* monoclinic ScLa2Na3Se6 (space group C2/m, monoclinic): ML-r2SCAN meta-GGA high-frequency dielectric constant ε∞ (r2SCAN) 5.63
* Rb2GeCl6 (space group P63mc): ML-r2SCAN meta-GGA optical permittivity ε_opt 2.86
* RbAsF6 (space group R-3): ML-r2SCAN and HSE06 optical permittivity ε_opt 1.91
* monoclinic SnAl2CdAs4 (space group C2/m, monoclinic): ML-r2SCAN meta-GGA high-frequency dielectric constant ε∞ (r2SCAN) 10.7
* monoclinic SnIn2MgO6 (space group P2/m, monoclinic): ML-r2SCAN meta-GGA optical permittivity ε_opt 3.99
* monoclinic OsAlTlO5 (space group C2/c, monoclinic): ML-HSE06, on the structure from r2SCANh ε∞ (HSE06) 7.50
* triclinic Li2GeSe3 (space group P-1, triclinic): ML-r2SCAN and r2SCAN+rVV10 optical permittivity ε_opt 5.13
* rhombohedral CuWSr3O6 (space group R-3c, rhombohedral): ML-r2SCAN meta-GGA optical permittivity ε_opt 5.14
* rhombohedral Ag3ClHfO3 (space group R3c, rhombohedral): ML-HSE06 hybrid DFT optical permittivity ε_opt 4.40
* Dy6MoSe12 (space group R-3): ML-HSE06 hybrid DFT optical permittivity ε_opt 10.6
* NaAl(PO4)(OH) (space group P-1): ML-HSE06 hybrid DFT optical permittivity ε_opt 2.55
* monoclinic Zn2Gd2O5 (space group C2/c, monoclinic): ML-r2SCAN meta-GGA optical permittivity ε_opt 4.30
* monoclinic Ca5Si2N6 (space group C2/c, monoclinic): ML-HSE06 hybrid DFT optical permittivity ε_opt 4.56
* monoclinic RhPdLuClF9 (space group Cm, monoclinic): ML-r2SCAN and HSE06 optical permittivity ε_opt 3.40
* orthorhombic InAgRb2As2 (space group Ibam, orthorhombic): ML-r2SCAN meta-GGA high-frequency dielectric constant ε∞ (r2SCAN) 8.8
* La2CrN4 (space group Pnma): ML-HSE06 hybrid DFT optical permittivity ε_opt 7.07
* Y4TeSeO12 (space group P-4m2): ML-HSE06 hybrid DFT optical permittivity ε_opt 3.66
* tetragonal Tl4TeO5 (space group I4/m, tetragonal): ML-HSE06 hybrid DFT optical permittivity ε_opt 6.11
* orthorhombic In2Y3La5Te5O10 (space group Pnma, orthorhombic): ML-HSE06, on the structure from r2SCAN+U optical permittivity ε_opt 6.14
* CuCaO2 (space group C2/m): ML-r2SCAN+U and HSE06 optical permittivity ε_opt 4.24
* triclinic Bi4Ga5Sc5Y6S18O12 (space group P-1, triclinic): ML-r2SCAN meta-GGA optical permittivity ε_opt 6.78
* triclinic W6Pm4Ca9N12O15 (space group P1, triclinic): ML-HSE06, on the structure from r2SCAN ε∞ (HSE06) 4.65
* triclinic potassium metathiosilicate (space group P-1, triclinic): ML-r2SCAN meta-GGA high-frequency dielectric constant ε∞ (r2SCAN) 3.33
* monoclinic Al2Si2S7 (space group C2/m, monoclinic): ML-HSE06 hybrid DFT optical permittivity ε_opt 5.11
* orthorhombic Mg3Na4H10 (space group Pbam, orthorhombic): ML-HSE06 hybrid DFT optical permittivity ε_opt 3.18
* trigonal strontium hydroxide (space group P-3m1, trigonal): ML-HSE06 hybrid DFT optical permittivity ε_opt 2.48
* K4Fe3F12 (space group C2/m): ML-r2SCAN+U and HSE06 optical permittivity ε_opt 2.23
* monoclinic Cu2SrF6 (space group P21/m, monoclinic): ML-HSE06 hybrid DFT optical permittivity ε_opt 2.26
* Li3Sb3Ir2F20 (space group Cmc21): ML-HSE06 hybrid DFT optical permittivity ε_opt 2.48
* SrCaTi2N4 (space group P4mm): ML-r2SCAN meta-GGA optical permittivity ε_opt 7.32
* Rb2CuAlSb2 (space group Ibam): ML-r2SCAN meta-GGA high-frequency dielectric constant ε∞ (r2SCAN) 8.6
* tetragonal VHfO4F (space group P4/n, tetragonal): ML-HSE06 hybrid DFT optical permittivity ε_opt 3.91